{"formula": "orthorhombic elemental phosphorus (P)", "sg": "Cmce", "case": "dilute point defect B_P", "xc": "ML-r2SCAN+rVV10", "heat of solution ΔH_sol from the pure element [eV]": 0.9}
{"formula": "Ag", "sg": "P63/mmc", "case": "dilute Te solute", "xc": "ML-DFT (r2SCAN)", "heat of solution ΔH_sol from the pure element [eV]": 0.2}
{"formula": "Cr", "sg": "Im-3m", "case": "dilute Mn solute", "xc": "ML-DFT (r2SCAN)", "heat of solution ΔH_sol from the pure element [eV]": 0.3}
{"formula": "molybdenum (Mo)", "case": "dilute Ru impurity", "xc": "ML-DFT (r2SCAN)", "heat of solution ΔH_sol from the pure element [eV]": 0.6}